Rough figures, taken from calculations and perturbed at random.

If you need the transition level below conduction band (-1/-3) for Al on Mg's site next to B on Mg's site in MgO (Fm-3m) (remark: Al_Mg–B_Mg(-1) has rearranged away from the named sites; Al_Mg–B_Mg(-3) can rearrange into a lower defect; Al_Mg–B_Mg(-3) has rearranged away from the named sites; the host may rearrange around Al_Mg–B_Mg(-3); some electrons of Al_Mg–B_Mg(-3) may be the host's own; Al_Mg–B_Mg can rearrange into a lower defect), approximate hybrid DFT (HSE06) gives 0.0 eV.
The segregation energy (from the interior of Si0.5Ge0.5) obtained with approximate hybrid DFT (HSE06) for Be substituting for Ge or Si at the Si0.5Ge0.5/Si(001) heterointerface (areal density 1.69 × 10¹⁴ cm⁻²) (remark: the alloy is an ordered stand-in) is 0.08 eV.
In the case of gold-vacancy-assisted migration of gold-site silicon in Au, the solute-vacancy binding energy (positive if they attract) from approximate DFT (r2SCAN) is about 0.34 eV.
Here the segregation energy from the bulk for Sb substituting for Si in plane 5 (site 1, 4 Si neighbors) at the a-Ti0.50Si0.50/Si interface, sample 14 is given by approximate r²SCAN (Ansatz, unrelaxed, k points: 2, spin orbit: False) as about 0.05 eV.
The approximate hybrid DFT (HSE06) number for the binding energy (positive if they attract) (between neutral defects) of a complex of hafnium replacing zirconium and tantalum replacing zirconium in baddeleyite (ZrO2) is about 0.1 eV.
Entry for the NaTaO3/LaAlxIn1−xO3 (x = 0.5) heterojunction, strained to LaGaO3 (001): approximate dielectric-dependent hybrid + spin-orbit coupling hole barrier from the first layer into the second = -0.20 eV.
Applied to a gallium–antimony divacancy in GaSb (remark: v_Sb can rearrange into a lower defect), approximate hybrid DFT (HSE06) gives the binding energy (positive if they attract) (between neutral defects) as 1.85 eV.
System: Ge_Al, Ge_Ga or Ge_In at the In0.5Al0.5P/In0.5Ga0.5P(001) interface (areal density 0.78 × 10¹⁴ cm⁻²); functional: approximate DFT (r2SCAN); segregation energy (from the interior of In0.5Al0.5P): 0.06 eV.
Approximate DFT (r2SCAN) free energy of segregation to grain boundaries for gold containing dissolved lead at 650 kelvin: -0.65 eV.
The short answer is that the approximate DFT (r2SCAN) free energy of segregation to grain boundaries for molybdenum containing dissolved titanium at 550 kelvin is 0.2 eV.
The approximate DFT (r2SCAN) data give the transition level above valence band (-2/-3) for a complex of tantalum replacing tungsten and a vacancy on the tungsten sublattice in 2H-WSe2 (remark: Ta_W–v_W(-3) may not be converged) as 0.7 eV.
Result for the Pnma SnSe(100)/F-43m ZnTe(110) interface, approximate r²SCAN+rVV10 with HSE06 band edges level, valence offset (film less substrate): about 0.22 eV.
For a Σ5(210) boundary in molybdenum modeled in a 2-fold cell with a roomy-site vacancy plus O and S interstitials at sites 1 and 2 respectively, the segregation energy per defect at the approximate r²SCAN (Ansatz, on a learned potential's structure, grain ang: 14, mesh ang: 32, relaxed ang: 10) level of theory is -1.86 eV.
